These calculated values have been blurred a little, so none is exact

approximate HSE06 run on alpha-Al2O3 [R-3c], F on O's site next to Mg on Al's site finished: charge-conserving binding energy for F_O(-1) + Mg_Al(-1) → F_O–Mg_Al(-2) = -0.23 eV
approximate HSE06 run on bixbyite In2O3 [Ia-3], nearest-neighbor pair of a F interstitial and interstitial F (remark: F_i–F_i can rearrange into a lower defect) finished: location of ε(-1/-2) above the valence band edge = 1.57 eV
approximate HSE06 run on 4H-SiC, Mg_Si-V_C pair finished: ε(0/-1) referenced to the valence band edge = 2.22 eV
approximate HSE06 run on monoclinic ZrO2, Y on the Zr sublattice immediately neighbouring the O vacancy finished: binding energy with pair and constituents neutral = 3.75 eV
approximate HSE06 run on β-Ga2O3, N_O substitutional defect directly beside Al at a site normally held by Ga finished: neutral-state association energy = 0.18 eV
approximate HSE06 run on ferroelectric orthorhombic HfO2, Al on Hf's site next to a vacancy of O finished: binding energy at E_F = mid-gap = 1.02 eV
approximate HSE06 run on α-quartz SiO2, Al on Si's site next to Zr on Si's site (remark: the host may rearrange around Al_Si–Zr_Si(+1)) finished: distance of the +1/0 level below the conduction band = 7.24 eV
approximate HSE06 run on wurtzite AlN [P63mc], Si at a site normally held by Al next to one Sc atom in place of a host Al atom finished: CBM-referenced depth of ε(0/-1) = -0.06 eV
approximate HSE06 run on germanium, Bi on Ge's site next to S on Ge's site (remark: a level of Bi_Ge–S_Ge(0) may be missing) finished: charge-neutral pair binding energy = 1.06 eV
approximate HSE06 run on sphalerite (ZnS), H_i-H_i pair finished: stabilization energy of the pair in H_i(-1) + H_i(+1) → H_i–H_i(0) = 2.73 eV
approximate r2SCAN meta-GGA run on cubic AlAs (aluminum arsenide) [No. 216], vanadium interstitial migration, zinc-blende, q=+2, unpaired electrons: 3 finished: migration barrier for 3D percolation = 1.75 eV
approximate HSE06 run on zinc-blende GaP [F-43m], Si on Ga's site next to Zn on Ga's site finished: binding energy for E_F pinned at the conduction band's bottom = 0.4 eV